Output of a DFT surrogate (not calculations).

According to ML-r2SCAN, MoCoAl in F-43m, No. 216 has a predicted E_g of 0.08 eV.